Surrogate-model predictions

{"compound": "P63/mmc Ti3SiC2(0001) on Pm-3m TbMg(111)", "method": "ML-estimated r2SCAN+rVV10", "ideal work of separation (W_sep) [J/m2]": 3.4}